README: all listed values are machine-learned estimates of what the stated method would give and should not be cited as calculations or measurements. Some random noise has been added.

Property: interface segregation energy (lowest-energy interface site minus semiconductor bulk site); system: a single boron interstitial at the boundary between Ge (110) and a film of EuSi₂ (remark: an idealized interface); surrogate r2SCAN meta-GGA value: -2.88 eV.
Next is an interface between TaGe₂ (CrSi2 type) and Si (001) containing one iron atom in an interstitial position (remark: an idealized interface), where surrogate r2SCAN meta-GGA puts the bulk-to-interface transfer energy (dopant energy at the best interface site minus that in the semiconductor) at -2.3 eV.
For substitutional carbon at the interface between TiCu₂Al and Si (111) (remark: an idealized interface), the surrogate r2SCAN meta-GGA best-site segregation energy (interface minus semiconductor interior) is -0.5 eV.
In the case of Pt on C's site next to interstitial Ni in C (Fd-3m), the binding energy (neutral defects, energy cost of separating the pair) from surrogate HSE06 hybrid DFT is 5.0 eV.
We consider the vanadium interstitial at an interface site in the Ni₂Si (Co2Si type)/Ge (001) stack (remark: an idealized interface), for which the surrogate r2SCAN meta-GGA interfacial dopant segregation energy is -1.9 eV.
Going by surrogate HSE06 hybrid DFT, the binding energy (positive if they attract) (between neutral defects) for a Si_As-Cl_i pair in zinc-blende gallium arsenide should be 1.0 eV.
